The following values are all machine-learning estimates of the named functional's results, rather than calculations or measurements. Some random noise has been added.

Using estimated r2SCAN, we find that the segregation energy (best interface site versus semiconductor bulk, negative values favour pile-up) for B on a host lattice site at the junction of Er3Si5 and Ge(001) (remark: an idealized interface) is about -0.7 eV.
For the Sc interstitial at an interface site in the TiGe2/Si(111) stack (remark: an idealized interface), the estimated r2SCAN interface segregation energy (lowest-energy interface site minus semiconductor bulk site) is about -1.4 eV.
Estimated interfacial dopant segregation energy for In at a site normally held by Ge at an interface site in the Ag/Ge(110) stack (remark: an idealized interface) (estimated r2SCAN): about -0.5 eV.
Using estimated r2SCAN, we find that the segregation energy (minimum dopant energy over interface sites minus its energy within the semiconductor) for an extra Mo atom between lattice sites at the interface between amorphous Ta0.8B0.2O2.3 and Si3Ge(001) (remark: an idealized interface; a learned potential made the glass) is about 0.3 eV.
